Compound & Space group & Functional & Bulk modulus K [GPa] \\
\hline
orthorhombic F$_6$Ga$_2$O & Pnnm, #58 & ML-r2SCAN & 44.2 \\
Bi2MgPtO6 & P21/c & ML-r2SCAN & 133 \\
triclinic CsCu$_2$P$_2$RbSe$_2$Te$_4$ & P$\bar{1}$, #2 & ML-r2SCAN & 13.8 \\
tetragonal Si$_7$TiZr$_{16}$ & I422, #97 & ML-r2SCAN & 126 \\
La2PaRh2 & P4/mbm & ML-r2SCAN & 83 \\
orthorhombic CuTi$_9$ & Cmmm, #65 & ML-r2SCAN & 113 \\
monoclinic Nb$_2$O$_5$ (niobium(V) oxide) & C2/m, #12 & ML-r2SCAN & 152 \\
Hf10Cr15Mo3S2 & R-3m & ML-r2SCAN & 135 \\